Machine-learning estimates, not calculations

Compound & Symmetry & Case & Method & Remark & Result \\
\hline
hexagonal GaN & - & V_Ga-V_Ga pair & ML-HSE06 & - & energy lowering upon pairing, v_Ga(+1) + v_Ga(+1) → v_Ga–v_Ga(+2) 0.63 eV \\
4H-SiC & P63mc & Be at a site normally held by C paired with the Ag-on-Si substitution at nearest-neighbour distance & ML-predicted HSE06 & - & binding energy (positive if they attract) (Ag_Si(-2) + Be_C(-2) → Ag_Si–Be_C(-4)) -1.24 eV \\
zinc-blende AlAs & F-43m & complex of substitutional Si on the Al site and Fe substituting for Al at nearest-neighbour separation & surrogate HSE06 & - & fixed-charge binding energy for Fe_Al(0) + Si_Al(+1) → Fe_Al–Si_Al(+1) 0.08 eV \\
ferroelectric orthorhombic hafnium dioxide & - & interstitial vanadium adjacent to oxygen-site nitrogen & ML-predicted HSE06 & shallow levels aren't counted & double acceptor level (−1/−2) above E$_{v}$ 5.08 eV \\
rutile GeO2 & - & Ga_Ge substitution paired with W replacing a Ge atom & ML-estimated HSE06 & shallow levels aren't counted & ε(+1/0) − E_V 3.05 eV \\
monoclinic ZrO2 & - & complex of a Cd atom occupying a Zr site and substitutional La on the Zr sublattice & surrogate HSE06 & shallow levels aren't counted & +1/0 ionization level above the VBM 0.34 eV \\
tetragonal SrTiO3 & - & Fe at a site normally held by Sr with C substituting for Sr as its nearest neighbour & ML-predicted HSE06 & - & fixed-charge binding energy (q = -3) 0.29 eV \\
crystalline InGaZnO4, with Ga and Zn ordered in rows & - & vacancy of Ga next to interstitial Mn & ML-estimated HSE06 & - & binding energy with the Fermi level at the valence band's top 2.87 eV \\
bixbyite In2O3 & - & nearest-neighbor pair of the In vacancy and Ca at an In site & ML-predicted HSE06 & - & complex binding energy, Ca_In(-1) + v_In(-3) → Ca_In–v_In(-4) -0.97 eV \\
low quartz (SiO2) & - & 1NN complex of the Ga-on-Si substitution with substitutional Te on the O site & estimated HSE06 & shallow levels aren't counted & (0/-1) level measured from the valence band maximum 3.54 eV \\
zinc-blende GaAs & - & nearest-neighbour pair of La on the Ga sublattice and substitutional F on the As site & ML-predicted HSE06 & - & binding energy (positive if they attract) (F_As(0) + La_Ga(0) → F_As–La_Ga(0)) 1.33 eV \\
diamond & - & Pd_C-V_C complex & ML-estimated HSE06 & - & pair binding energy (Pd_C(-2) + v_C(-1) → Pd_C–v_C(-3)) 7.39 eV \\
Al2O3 & C2/m & P substituting Al and migrating via a Al vacancy [-1], θ-phase & ML-r2SCAN & - & migration enthalpy 3.45 eV \\
TiO2 & I41/amd & Te_O–V_O complex with charge +2, anatase & estimated HSE06 & - & long-range migration barrier 2.41 eV \\
wurtzite AlN & P63mc & nearest-neighbor pair of a nitrogen interstitial and calcium replacing an aluminum atom & surrogate HSE06 & shallow levels aren't counted & location of ε(0/-1) above the valence band edge 2.76 eV \\
A-type La2O3 & - & extra, interstitial Cr atom beside C substituting for La & ML-predicted HSE06 & shallow levels aren't counted & -4/-5 thermodynamic level (from VBM) 4.67 eV \\
orthorhombic Si2N2O & - & complex of Sn at a Si site and a K_i interstitial & estimated HSE06 & - & binding energy (positive if they attract) (Fermi level at the conduction band's bottom) -0.12 eV \\
zinc-blende BAs & - & Ti_B-V_B pair [0] & ML-r2SCAN & - & migration barrier 4.09 eV \\
wurtzite BeO & P63mc & B_Be substitution paired with a C_i interstitial & surrogate HSE06 & - & energy gain upon B_Be(-1) + C_i(-2) → B_Be–C_i(-3) 1.7 eV \\
ZnO & P63mc & Co migration by the interstitial mechanism, wurtzite, charge +1 & ML-HSE06 & - & migration barrier 0.76 eV \\
HfSiO4 & I41/amd & Mg on Hf's site next to N on O's site & ML-predicted HSE06 & shallow levels aren't counted & transition level above valence band (+4/+3) 0.32 eV \\
TiN & Fm-3m & Co migration by the vacancy mechanism, rock-salt, on N's site, paired with a vacancy of N & estimated r2SCAN & - & hopping barrier for long-range diffusion 3.57 eV \\
β-Ga2O3 & C2/m & As on O's site next to Mo on Ga's site & ML-estimated HSE06 & - & binding energy when E_F lies at the conduction band's bottom 0.45 eV \\
WS2 & - & P atom at an interstitial site in charge state +1, bulk 2H & ML-r2SCAN & - & migration enthalpy 0.96 eV \\